Machine-learning estimates for materials that may not exist (not first-principles results).

We ran ML-r2SCAN on Ge in Cu at 550 K and found that its segregation free energy at grain boundaries (ΔF_seg) is -0.39 eV.
We ran ML-r2SCAN on W-doped Pt at 550 K and found that its segregation free energy at grain boundaries (ΔF_seg) is -0.04 eV.
We ran ML-r2SCAN on Tc in Cu at 550 K and found that its segregation free energy at grain boundaries (ΔF_seg) is -0.30 eV.
When O-doped Ru at 900 K is calculated with ML-r2SCAN, the segregation free energy at grain boundaries (ΔF_seg) is -1.40 eV.
We ran ML-r2SCAN on Be-doped Pt at 800 K and found that its segregation free energy at grain boundaries (ΔF_seg) is -0.37 eV.
When Rh-doped Ni at 650 K is calculated with ML-r2SCAN, the segregation free energy at grain boundaries (ΔF_seg) is -0.25 eV.
When Y in Cu at 700 K is calculated with ML-r2SCAN, the segregation free energy at grain boundaries (ΔF_seg) is -1.42 eV.
When Ru in Al at 850 K is calculated with ML-r2SCAN, the segregation free energy at grain boundaries (ΔF_seg) is -0.47 eV.
We ran ML-r2SCAN on K-doped Ti at 600 K and found that its segregation free energy at grain boundaries (ΔF_seg) is -0.52 eV.
When Al-doped Ta at 450 K is calculated with ML-r2SCAN, the segregation free energy at grain boundaries (ΔF_seg) is -0.60 eV.
When Rh in an hcp Co matrix (T = 550 K) is calculated with ML-r2SCAN, the segregation free energy at grain boundaries (ΔF_seg) is -0.19 eV.
When Cr in hcp Co at 450 K is calculated with ML-r2SCAN, the segregation free energy at grain boundaries (ΔF_seg) is -0.19 eV.
We ran ML-r2SCAN on Re-doped Pd at 600 K and found that its segregation free energy at grain boundaries (ΔF_seg) is -0.17 eV.
We ran ML-r2SCAN on Mn-doped Au at 750 K and found that its segregation free energy at grain boundaries (ΔF_seg) is -0.05 eV.
When Fe-doped Cu at 800 K is calculated with ML-r2SCAN, the segregation free energy at grain boundaries (ΔF_seg) is -0.14 eV.
When Tc-doped Mo at 800 K is calculated with ML-r2SCAN, the segregation free energy at grain boundaries (ΔF_seg) is -0.34 eV.